Estimates for ideal, clean interfaces

P4/nmm ZrSiSe(001) on Imm2 Cu2GeTe3(010) by ML-estimated r²SCAN+rVV10 → ideal work of separation 0.27 J/m2
orthorhombic As2SO6(001) on top of hexagonal BaNiO3(10-10) by ML-estimated r²SCAN+rVV10 → ideal work of separation 0.52 J/m2
P21212 Pd7Se4(110) on P63/mmc Mg(0001) by ML-estimated r²SCAN+rVV10 → ideal work of separation 2.54 J/m2
cubic RbBr(100) on top of hexagonal InGaO3(10-12) by ML-estimated r²SCAN+rVV10 → ideal work of separation 0.42 J/m2
Fm-3m ZrB12(111) on P63/mmc Zr3Al3C5(0001) by ML-estimated r²SCAN+rVV10 → ideal work of separation 3.24 J/m2
Ce(111) in contact with MgO(001) by ML-estimated r²SCAN+rVV10 (remark: this method failed a lab check: a work of adhesion's change between two substrates) → ideal work of separation 0.95 J/m2
Fdd2 Au2O3(010) on P63/mmc MgMoN2(0001) by ML-estimated r²SCAN+rVV10 → ideal work of separation 4.13 J/m2
rhombohedral BaNiF6(10-10) on top of t-HfO2(001) by ML-estimated r²SCAN+rVV10 → ideal work of separation 0.52 J/m2
NiAl(110) in contact with Ta2O5(111) by ML-estimated r²SCAN+rVV10 (remark: this method failed a lab check: a work of adhesion's change between two substrates) → ideal work of separation 1.03 J/m2
cubic CoSi2(111) on top of MgCu2-type ScNi2(111) by ML-estimated r²SCAN+rVV10 → ideal work of separation 3.97 J/m2
hexagonal Mo2GaC(0001) on top of tetragonal Ba4As2O(001) by ML-estimated r²SCAN+rVV10 (remark: this method failed a lab check: work of separation) → ideal work of separation 1.84 J/m2
MgCu2-type HfMo2(111) on top of cubic Fe(100) by ML-estimated r²SCAN+rVV10 → ideal work of separation 4.53 J/m2